1. monoclinic CsAu<sub>3</sub>NpSe<sub>4</sub> in P2<sub>1</sub>/m: ML-r2SCAN+rVV10 electron DOS mass m<sub>de</sub> 5.6 m_e
2. rhombohedral CuZnTi(NbO<sub>4</sub>)<sub>3</sub> in R3c: ML-DFT (r2SCAN) electron DOS mass m<sub>de</sub> 16.7 m_e
3. triclinic YBiAlRhO<sub>6</sub> in P-1: ML-DFT (r2SCAN) electron DOS mass m<sub>de</sub> 1.84 m_e
4. monoclinic SrSnGeO<sub>5</sub> in C2/c: ML-DFT (r2SCAN) electron DOS mass m<sub>de</sub> 0.34 m_e
5. monoclinic CsNaCdCl<sub>4</sub> in P2<sub>1</sub>/m: ML-r2SCAN+rVV10 electron DOS mass m<sub>de</sub> 0.49 m_e
6. NiMn5O12 in P21/c: ML-r2SCAN+U+rVV10 electron DOS mass m<sub>de</sub> 3.0 m_e
7. rhombohedral Hg<sub>3</sub>NpTe<sub>2</sub>Cl<sub>6</sub> in R-3m: ML-r2SCAN+rVV10 electron DOS mass m<sub>de</sub> 8.0 m_e
8. rhombohedral Mg<sub>4</sub>Pb<sub>8</sub>I<sub>3</sub>Br<sub>21</sub> in R3: ML-r2SCAN+rVV10 electron DOS mass m<sub>de</sub> 1.66 m_e
9. cubic CsAg<sub>5</sub>O<sub>3</sub> in Im-3: ML-DFT (r2SCAN) electron DOS mass m<sub>de</sub> 0.77 m_e
10. triclinic Rb<sub>3</sub>PuIBr<sub>4</sub>Cl<sub>4</sub> in P-1: ML-r2SCAN+rVV10 electron DOS mass m<sub>de</sub> 9.7 m_e
11. tetragonal K<sub>2</sub>YTa<sub>5</sub>Se<sub>15</sub> in P4/mbm: ML-DFT (r2SCAN) electron DOS mass m<sub>de</sub> 1.57 m_e
12. monoclinic PdMnSb<sub>4</sub>O<sub>8</sub> in C2/c: ML-r2SCAN+U electron DOS mass m<sub>de</sub> 3.7 m_e
13. C6H5IN2O2 in Pna21: ML-r2SCAN+rVV10 electron DOS mass m<sub>de</sub> 7.9 m_e
14. monoclinic Na<sub>3</sub>Ca<sub>2</sub>NpS<sub>6</sub> in C2/m: ML-r2SCAN+rVV10 electron DOS mass m<sub>de</sub> 7.1 m_e
15. orthorhombic Sr(ClO<sub>3</sub>)<sub>2</sub> in Fdd2: ML-DFT (r2SCAN) electron DOS mass m<sub>de</sub> 5.0 m_e
16. monoclinic K<sub>2</sub>Rh<sub>2</sub>ScSe<sub>6</sub> in C2/m: ML-r2SCAN+rVV10 electron DOS mass m<sub>de</sub> 3.0 m_e
17. rhombohedral CaMg<sub>4</sub>CrF<sub>12</sub> in R32: ML-DFT (r2SCAN) electron DOS mass m<sub>de</sub> 12.0 m_e
18. triclinic Sr<sub>2</sub>AlCuTeAt<sub>6</sub> in P-1: ML-r2SCAN+rVV10 electron DOS mass m<sub>de</sub> 0.47 m_e
19. orthorhombic Ra<sub>2</sub>Ni<sub>7</sub>F<sub>18</sub> in Fddd: ML-DFT (r2SCAN) electron DOS mass m<sub>de</sub> 11.3 m_e
20. monoclinic Sr<sub>10</sub>Mg<sub>5</sub>Cr<sub>2</sub>Mo<sub>3</sub>O<sub>30</sub> in C2/m: ML-DFT (r2SCAN) electron DOS mass m<sub>de</sub> 4.2 m_e
21. tetragonal Fr<sub>2</sub>TaOBr<sub>5</sub> in I4mm: ML-r2SCAN+rVV10 electron DOS mass m<sub>de</sub> 2.28 m_e
22. RbLi3Au4I16 in C2/c: ML-r2SCAN+rVV10 electron DOS mass m<sub>de</sub> 2.25 m_e
23. trigonal TlLu<sub>2</sub>Br<sub>9</sub> in P321: ML-DFT (r2SCAN) electron DOS mass m<sub>de</sub> 0.78 m_e
24. orthorhombic CdZnO<sub>2</sub> in Pna2<sub>1</sub>: ML-DFT (r2SCAN) electron DOS mass m<sub>de</sub> 0.122 m_e